Surrogate-model predictions for known or invented materials.

[ML-HSE06+D3] GeIn2S4 in #166: ΔEf = -0.50 eV atom⁻¹
[ML-r2SCAN+rVV10] SiB2MoSe2S4 in #9: K0 = 45.5 GPa
[ML-r2SCAN+rVV10] Mo3Ga(100)/CoSi(100) junction (remark: this method failed a lab check): ideal work of separation (W_sep) = 4.21 J m-2
[ML-r²SCAN] Sr7ZrGaSn8Au28 in C2/m: ΔEf = -0.49 eV atom⁻¹
[ML-RPBE] tungsten silicide (W3Si2) in #127, (211) surface plane: adsorption energy of atomic nitrogen at the GGA-RPBE level = -1.28 eV
[ML-RPBE] Nb6InCuAgPd (211) surface in #107: adsorption energy of atomic carbon at the GGA-RPBE level = 0.83 eV
[ML-r²SCAN] intermetallic Ni2PtCu5 in #139: elastic shear modulus = 65 GPa
[ML-r2SCAN+rVV10] Be2GeTe3 (01-15) surface in #160: E_surf = 0.45 J m-2
[ML-r²SCAN] intermetallic Sc2Co2In (100) surface in #127: E_surf = 1.54 J m-2
[ML-r²SCAN] copper indium aluminum selenide (CuInAl4Se8) in #15: κL (avg., isotopically pure, 300 K, r2SCAN-BTE) = 2.38 W m-1 K-1
[ML-r2SCAN+rVV10 with HSE06 band edges] barium molybdenum sulfide (BaMoS4) in #12, point defect Mo_i, at the defect's most favorable μ limit (remark: further charges may be stable): energy of defect formation with the Fermi level at the gap centre = 2.34 eV
[ML-HSE] SrMoO4 in I41/a: electronic dielectric constant = 3.37